These calculated values have been blurred a little, so none is exact

| formula | symmetry | case | functional | remark | result |
|---|---|---|---|---|---|
| corundum (Al2O3) | - | 1NN complex of one H atom in an interstitial position with substitutional Cl on the O site | approximate HSE06 | - | stabilization energy of the pair in Cl_O(+1) + H_i(-1) → Cl_O–H_i(0) 0.45 eV |
| HfZrO4 | Pc | empty O lattice site paired with the F_O substitutional defect at nearest-neighbour distance, an ordered alloy | approximate HSE06 | - | energy of the +3/+2 transition above the valence band top 3.65 eV |
| zinc-blende GaP | - | Sn_int in the +2 charge state | approximate HSE06 | - | rate-limiting migration barrier (in all three dimensions) 0.83 eV |
| CaF2 | Fm-3m | extra F atom between lattice sites paired with the O_F substitutional defect at nearest-neighbour distance | approximate HSE06 | O_F–F_i(+2) has rearranged away from the named sites; the host may rearrange around O_F(+2); the host may rearrange around F_i(+1) | binding energy with the Fermi level at the host's own trapped hole's level 0.93 eV |